A fitted model's guesses for real and hypothetical materials (not first-principles results):

Calculations on the In0.5Ga0.5As/InAs0.1875P0.8125 heterojunction, pseudomorphic on In0.625Al0.375As(001) with ML-HSE06 + SOC (remark: this method failed a lab check) yield a barrier height for holes going from the first layer to the second layer of 0.3 eV. Calculations on SiS (P4/nmm, No. 129) with ML-DFT-r2SCAN yield an electron-phonon resistivity at 300 K of 42 μΩ-cm. With ML-r2SCAN+D3, we obtain for amorphous Si34Sb29Se25S12 (remark: a learned potential made the glass) a per-atom formation energy of -0.1 eV per atom. With ML-DFT-HSE06, we obtain for the (112) surface of TbFeO3 (Pnma) (from the bulk band edges) (remark: 4f levels left out) an IP of 7.1 eV. Calculations on RaCdHg3Pd2S8 (C2/c, No. 15) with ML-r2SCAN+rVV10 yield a bulk modulus B of 46 GPa. Calculations on TiC3Ge4O12 (R-3, No. 148) with ML-DFT-r2SCAN yield a predicted energy band gap of 2.1 eV. Calculations on Ba8Au2P (C2/m, No. 12) with ML-DFT-r2SCAN yield a formation enthalpy of -0.5 eV per atom. With ML-HSE06 + SOC, we obtain for the Al0.875Ga0.125Sb/Al0.5Ga0.5Sb heterojunction, pseudomorphic on InP(001) (remark: this method failed a lab check) a barrier height for electrons going from the first layer to the second layer of 0.0 eV. With ML-r2SCAN+rVV10 with HSE06 band edges, we obtain for C2/m Al2O3(100) on I4/mmm KAgO(110) a barrier height for holes going from the film to the substrate of -1.2 eV. With ML-r2SCAN+rVV10, we obtain for BeSe(110) on KPrS2(10-14) (remark: this method failed a lab check) a work of separation per unit area of 0.4 J m-2. With ML-r2SCAN+rVV10, we obtain for the Pt(001)–Mo-terminated A15-type Mo3Si(110) interface (remark: this method failed a lab check) an interface separation energy of 5.4 J m-2. With ML-DFT-r2SCAN, we obtain for LaMgNiSi2 (C2/m, No. 12) a formation enthalpy of -0.6 eV per atom. With ML-r2SCAN+rVV10, we obtain for NaTlPaCl6 (P-31c, No. 163) a predicted energy band gap of 1.2 eV. With ML-DFT-r2SCAN, we obtain for Hf10Nb3Zn6Ga2Fe3 (I4mm, No. 107) a bulk modulus B of 131 GPa. Calculations on AgGaTe2(101) on a Cu2ZnSnS4(100) substrate with ML-r2SCAN+rVV10 with HSE06 band edges yield a barrier height for holes going from the film to the substrate of 0.4 eV. Calculations on the Sr(001)–rutile-type IrO2(101) interface with ML-r2SCAN+rVV10 (remark: this method failed a lab check) yield an interface separation energy of 3.3 J m-2. With ML-DFT-r2SCAN, we obtain for Mg5Pa2Ga3GeN11 (C222_1, No. 20) a formation enthalpy of -1.0 eV per atom. Calculations on the In0.125Al0.125Ga0.75As/In0.4375Ga0.5625P heterojunction, pseudomorphic on AlP(001) with ML-HSE06 + SOC (remark: this method failed a lab check) yield a barrier height for holes going from the first layer to the second layer of 0.5 eV. Calculations on YRh5 on GaP(001) with ML-DFT-r2SCAN yield an interfacial energy of -1.1 J m-2. Calculations on Bi_F in Ba5Bi3F (I4/mcm, No. 140) with ML-DFT-HSE06 (remark: further charges may be stable) yield an ε(0/−) − Ev of 0.5 eV. Calculations on the In0.25Ga0.75As0.8125Sb0.1875/AlAs0.9375Sb0.0625 heterojunction, pseudomorphic on In0.625Al0.375As(001) with ML-HSE06 + SOC (remark: this method failed a lab check) yield a barrier height for electrons going from the first layer to the second layer of 0.5 eV. Calculations on La2Co3RuP4 (P-4m2, No. 115) with ML-DFT-r2SCAN yield a bulk modulus B of 150 GPa. With ML-DFT-r2SCAN, we obtain for a neutral Mg vacancy in MgTiHg (I4mm) (Mg-rich) an energy of formation of 1.1 eV. With ML-DFT-r2SCAN, we obtain for NiSe2O7 (P-1, No. 2) (at 300 kelvin) an isotope-pure lattice thermal conductivity (LTC) of 2.2 W/m·K.